Surrogate-model predictions for materials that may not exist:

Formula; Space group; Case; Theory; Remark; Result
hexagonal CoZn3 intermetallic; P-6m2, no. 187; (0001) surface plane; an ML model of the study of adsorption in HSE06+D4 (starting from r2SCAN+rVV10's structures); -; HSE06+D4 adsorption energy of oxygen 0.26 eV
orthorhombic nickel fluoride (NiF2); Pnma, no. 62; -; ML-HSE06; -; high-frequency dielectric constant ε∞ 2.46
monoclinic C8H12CaN2O8; P21/c, no. 14; -; ML-r2SCAN+rVV10; -; heat of formation -0.86 eV atom⁻¹
amorphous Si0.78Sc0.17Hf0.05O1.915; -; -; ML-r2SCAN+rVV10; a learned potential made the glass; E 70 GPa
Ca2HfO4; I4/mmm; -; an ML model of an optimally tuned hybrid with spin-orbit coupling; -; estimated band gap 5.78 eV
amorphous H28N18O20Si34 (density 2.432 g/cm³); -; -; ML-r2SCAN+rVV10; a learned potential made the glass; E 100 GPa
Ga3CrTe6; R-3m; -; ML-r2SCAN; -; plasma frequency ωp 1.23 eV
amorphous Ga8Ge13Sb34Se23Te22; -; -; ML-r2SCAN+D3; a learned potential made the glass; estimated energy gap excluding band tails 1.12 eV
triclinic barium yttrium uranium oxide (Ba11Y12U4O41); P-1, no. 2; -; ML-r2SCAN; without LO-TO splitting; ω_max(Γ) 748 cm^-1
amorphous As59La12Se29; -; -; ML-r2SCAN+rVV10; a learned potential made the glass; mass density ρm 5.03 g/cc
F-43m InAs(110) on P-1 HfZrO4(101) [baddeleyite (-101)]; -; -; ML-r2SCAN+rVV10 with HSE06 band edges; -; VBM of InAs relative to HfZrO4 2.81 eV
trigonal NaLaP2S6(2-1-12) surface; P-31c, no. 163; -; ML-r2SCAN; -; surface energy per unit area 0.21 J m⁻²
bilayer TaFeTe4; -; -; ML-r2SCAN+rVV10; this method failed a lab check; W_sep 0.360 J m⁻²
tetragonal iridium zinc gallium arsenide (Ir8ZnGa5As); P4mm, no. 99; -; ML-r2SCAN; -; bulk elastic modulus 242 GPa
orthorhombic Na3Ta2SiO8F; Cmmm, no. 65; -; ML-r2SCAN; -; bulk elastic modulus 156 GPa
AgNbO3/SrHfxSn1−xO3 (x = 0.25) heterostructure grown on NdGaO3(001); -; -; an ML model of a dielectric-dependent hybrid + SOC; this method failed a lab check; VBM of AgNbO3 relative to SrHf0.25Sn0.75O3 1.61 eV
tetragonal thulium vanadium boride (TmVB4); P4mm, no. 99; -; ML-r2SCAN; -; modulus of rigidity 204 GPa
NiPt6Au; P4/mmm; (111) surface; ML-r2SCAN; -; work function φ 5.20 eV
Cr (110)/CoSi (001) (FeSi type); -; -; ML-r2SCAN+rVV10; this method failed a lab check; ideal work of separation 4.06 J m⁻²
Ta3B4 contact on Si (111), with interfacial Cl; -; -; ML-r2SCAN; -; interfacial energy γ 1.45 J m⁻²
Zn3TeS2; Cc; Li on Zn's site; ML-r2SCAN with HSE06 band edges; further charges may be stable; (0/-) acceptor level above the valence band 0.18 eV
tetragonal Bi6Cu2ThO8Br8; I4/mmm, no. 139; -; ML-HSE06+D3; -; estimated band gap 1.56 eV
triclinic holmium zirconium oxide (Ho4Zr3O12); P-1, no. 2; (001) surface plane, from the bulk band edges; ML-HSE06; 4f levels left out; ionisation energy 7.80 eV
cubic Ag3Sn2Si3P6; I-43m, no. 217; carbon at the phosphorus position; ML-r2SCAN with HSE06 band edges; further charges may be stable; (0/-) acceptor level above the valence band 0.03 eV
orthorhombic potassium barium gallium oxide (KBa2GaO4); Pnma, no. 62; -; ML-r2SCAN; without LO-TO splitting; ω_max(Γ) 661 cm^-1
Pm-3m Ti3InN(100) on P4mm BaTiO3(100); -; -; ML-r2SCAN+rVV10 with HSE06 band edges; this method failed a lab check; ΦBn 0.28 eV
orthorhombic potassium lanthanum zirconium oxide (K2La2ZrO6); Cmcm, no. 63; (111) surface plane; ML-r2SCAN+rVV10; -; ionisation energy 4.28 eV
PbTiO3/BaxPb1−xTiO3 (x = 0.5) heterostructure grown on KTaO3(001); -; -; an ML model of a dielectric-dependent hybrid + SOC; this method failed a lab check; CBM of Ba0.5Pb0.5TiO3 relative to PbTiO3 -0.05 eV
AlxGa1−xN (x = 0.0625)/Mg0.1875Cd0.1875Zn0.625O heterostructure grown on AlN(0001); -; -; ML-HSE06 + SOC; this method failed a lab check; CBM of Mg0.1875Cd0.1875Zn0.625O relative to Al0.0625Ga0.9375N -0.72 eV
Ni3YO6; P-1; -; ML-r2SCAN+U; -; high-frequency dielectric constant ε∞ 7.31
tetragonal ErFe2Cu2 intermetallic; I4/mmm, no. 139; pair of Fe_Cu and Cu_Fe antisite defects, charge: 0; ML-r2SCAN; -; energy required to interchange two atoms on nearby lattice sites 0.24 eV
TiNb2O7; P-1; -; ML-GW (G0W0 from r2SCAN); -; estimated band gap 3.89 eV